Values estimated by a neural network for real and hypothetical materials (not calculations)

RbGe3H2CN3O4 in Iba2 was studied in ML-r2SCAN, where its electron effective mass equals 0.62 electron masses.

Within ML-r2SCAN, NaLiSi2O5·2H2O in C2/c is found to have an electron effective mass of 0.52 electron masses.

Rb2Zr(IO3)6 in R-3 was studied in ML-r2SCAN, where its electron effective mass equals 2.42 electron masses.

C18H15Cl3O4 in P-1 was studied in ML-r2SCAN+rVV10, where its electron effective mass equals 9.5 electron masses.

K2Pb2Ge2O7 in P-3 was studied in ML-r2SCAN, where its electron effective mass equals 0.62 electron masses.

RbTiSCl3 in Pbca (carriers: electrons) was studied in ML-HSE06 with spin-orbit coupling where it matters, over all directions, where its electron effective mass equals 5.2 electron masses.

LiH3As2O7 in P-1 was studied in ML-r2SCAN, where its electron effective mass equals 0.58 electron masses.

PdPtCl6 in C2/m was studied in ML-r2SCAN+rVV10, where its electron effective mass equals 1.64 electron masses.

Within ML-r2SCAN+rVV10, Na2InGaTe4 in I-42m is found to have an electron effective mass of 0.270 electron masses.

Within ML-r2SCAN+rVV10, BiHgSe2I in C2/m is found to have an electron effective mass of 0.28 electron masses.

Within ML-r2SCAN+rVV10, ZrRu2O7 in P2_1/c is found to have an electron effective mass of 1.36 electron masses.

K4Mg2OSe3 in Cm was studied in ML-r2SCAN, where its electron effective mass equals 0.31 electron masses.